Estimates for ideal, clean interfaces

compound & method & remark & result \\
\hline
tetragonal HfH$_{2}$(101)/tetragonal BiOBr(001) junction & ML-estimated r2SCAN+rVV10 & this method failed a lab check: work of separation & interface separation energy 0.45 J m-2 \\
Pt(111)/NbB(010) interface & ML-estimated r2SCAN+rVV10 & this method has passed no lab check, and failed one on pairs that react & work of interfacial separation per unit area 5.46 J m-2 \\
cubic MgSe(100)/cubic SrSe(100) junction & ML-estimated r2SCAN+rVV10 & - & interface separation energy 0.39 J m-2 \\
trigonal Er$_{2}$O$_{2}$Se(0001)/monoclinic MgV$_{2}$O$_{6}$(001) junction & ML-estimated r2SCAN+rVV10 & - & interface separation energy 1.04 J m-2 \\
P21/c MoO2(100) on Im-3m Cr(100) & ML-estimated r2SCAN+rVV10 & - & interface separation energy 2.53 J m-2 \\
Ti(0001) on SnO2(100) (rutile structure) & ML-estimated r2SCAN+rVV10 & this method failed a lab check: a work of adhesion's change between two substrates & work of interfacial separation per unit area 6.44 J m-2 \\
ZrSi2-type HfGe$_{2}$(010)/orthorhombic RuP$_{2}$(010) junction & ML-estimated r2SCAN+rVV10 & this method failed a lab check: work of separation & interface separation energy 2.53 J m-2 \\
P-62m Pt2Ge(10-11) on I4/m Nb4N5(001) & ML-estimated r2SCAN+rVV10 & - & interface separation energy 1.95 J m-2 \\
orthorhombic PdSi(011)/orthorhombic Y$_{3}$GaO$_{6}$(110) junction & ML-estimated r2SCAN+rVV10 & this method failed a lab check: work of separation & interface separation energy 1.63 J m-2 \\
Cmcm ScSi(010) on P4/mbm Hf3Ge2(110) & ML-estimated r2SCAN+rVV10 & - & interface separation energy 2.75 J m-2 \\
Na(110) on YF3(010) (β-YF3 structure) & ML-estimated r2SCAN+rVV10 & this method failed a lab check: a work of adhesion's change between two substrates & work of interfacial separation per unit area 0.42 J m-2 \\
monoclinic MoO$_{2}$(100)/antifluorite Li$_{2}$O(111) junction & ML-estimated r2SCAN+rVV10 & this method failed a lab check: work of separation & interface separation energy 1.17 J m-2 \\